Estimated by a model fitted to DFT

tetragonal TiSrO3, B on the Ti site next to Al on the Sr site
functional: ML-predicted hybrid DFT (HSE06)
binding energy for Al_Sr (q = +1) + B_Ti (q = -1) → (Al_Sr-B_Ti) (q = 0) (energy cost of separating the pair): 0.15 eV

Ge, substitutional Hf dopant next to a substitutional Bi dopant
functional: estimated hybrid DFT (HSE06)
binding energy for neutral pair from neutral constituents (energy cost of separating the pair): 0.11 eV

Si, Na interstitial next to a substitutional As dopant
functional: surrogate hybrid DFT (HSE06)
binding energy for As_Si (q = +1) + Na_i (q = +1) + 2 e⁻ → (As_Si-Na_i) (q = 0) (energy cost of separating the pair): 0.09 eV

2H-MoS2 [P63/mmc], P on S's site next to Zr on Mo's site
functional: ML-hybrid DFT (HSE06)
binding energy for P_S (q = -1) + Zr_Mo (q = -2) + 2 h⁺ → (P_S-Zr_Mo) (q = -1) (energy cost of separating the pair): 0.06 eV